Estimates, from a fitted model

ML-estimated band gap energy [eV]:
indium silver mercury sulfide InAgHgS<sub>3</sub> | 1.7
holmium sulfide Ho<sub>5</sub>S<sub>7</sub> | 2.7
manganese zinc sulfide Mn<sub>9</sub>Zn<sub>7</sub>S<sub>25</sub> | 1.7
copper gallium oxide CuGa<sub>2</sub>O<sub>4</sub> | 2.7
LiBi<sub>3</sub>Cl<sub>0.2</sub>Br<sub>1.8</sub>O<sub>4</sub> | 2.9
lithium iron oxide Li<sub>3</sub>FeO<sub>3</sub> | 2.7
Co(BS<sub>2</sub>)<sub>2</sub> | 2.0
HoAl0.25Sc0.75O3 | 5.9
Sr<sub>3</sub>Cu<sub>2</sub>(ClO<sub>2</sub>)<sub>2</sub> | 1.5
K<sub>4.5</sub>Na<sub>1.5</sub>InTe<sub>4</sub>Cl | 2.4
ScMgAsO | 1.6
Ca<sub>2</sub>MgGe<sub>1.6</sub>Ti<sub>0.4</sub>O<sub>7</sub> | 4.6
Ba<sub>2</sub>Ni<sub>0.9</sub>Zn<sub>0.1</sub>TeO<sub>6</sub> | 3.4
Pnma Cs0.4K0.6CaBr3 | 6.3
Si<sub>3</sub>Fe<sub>2</sub> | 0.57
GaRuSbS<sub>6</sub> | 1.5
cesium sodium tin arsenide Cs<sub>0.7</sub>Na<sub>0.3</sub>SnAs | 0.60
aluminum gallium nitride Al<sub>0.07</sub>Ga<sub>0.93</sub>N | 3.5
InBi2ClO4 | 2.4
CsTl<sub>2</sub>BS<sub>3</sub> | 2.4
In<sub>0.8</sub>Bi<sub>1.2</sub>P<sub>3.5</sub>S<sub>2</sub> | 0.8
F<sub>4</sub>N | 7.4
Ca<sub>3</sub>MoI<sub>6</sub>O<sub>15</sub> | 3.0
Bi2Si0.4Ti0.6O5 | 3.4
indium gallium antimonide In<sub>0.05</sub>Ga<sub>0.95</sub>Sb | 0.66
iron nickel oxide Fe<sub>1.96</sub>Ni<sub>0.04</sub>O<sub>3</sub> | 2.1
Na2Co0.2Ca0.8V4O12 | 2.1
As<sub>4</sub>Sn<sub>3</sub> | 0.58
Sr2SmIn0.97Ga0.03Se5 | 2.3
Y<sub>2</sub>Ag<sub>2</sub>S<sub>3</sub>Cl<sub>2</sub> | 2.7
magnesium gallium iron oxide Mg<sub>1.07</sub>Ga<sub>1.79</sub>Fe<sub>0.15</sub>O<sub>4</sub> | 4.2
strontium bismuth arsenide Sr<sub>3</sub>BiAs | 0.71